{"formula": "Ba4Ga8MnNi6Zn", "sg": "#166", "xc": "ML-r2SCAN", "interband contribution to ε_2 at 3 eV": 9.9}
{"formula": "Fe2HfMg9", "sg": "#123", "xc": "ML-r2SCAN", "interband contribution to ε_2 at 3 eV": 12.9}
{"formula": "AsAu2PZr", "sg": "#129", "xc": "ML-r2SCAN", "interband contribution to ε_2 at 3 eV": 17.2}
{"formula": "AgIrMgZr", "sg": "#216", "xc": "ML-r2SCAN", "interband contribution to ε_2 at 3 eV": 14.5}
{"formula": "ordered ZrAl1.5Ga1.5", "sg": "#47", "xc": "ML-r2SCAN", "interband contribution to ε_2 at 3 eV": 17.2}
{"formula": "Al11BaNb", "sg": "#12", "xc": "ML-r2SCAN", "interband contribution to ε_2 at 3 eV": 19.8}
{"formula": "HfNi4Ge", "sg": "F-43m", "xc": "ML-r2SCAN", "interband contribution to ε_2 at 3 eV": 16.8}
{"formula": "Ba4Ca3In15Ni16", "sg": "#122", "xc": "ML-r2SCAN", "interband contribution to ε_2 at 3 eV": 10.5}
{"formula": "Y2Si7", "sg": "R-3m", "xc": "ML-r2SCAN", "interband contribution to ε_2 at 3 eV": 19.0}
{"formula": "Rh4Sc3Ta", "sg": "#123", "xc": "ML-r2SCAN", "interband contribution to ε_2 at 3 eV": 9.5}
{"formula": "KAu4Mg6", "sg": "P-6m2", "xc": "ML-r2SCAN", "interband contribution to ε_2 at 3 eV": 4.37}
{"formula": "SrIrIn6", "sg": "P4/mmm", "xc": "ML-r2SCAN", "interband contribution to ε_2 at 3 eV": 13.6}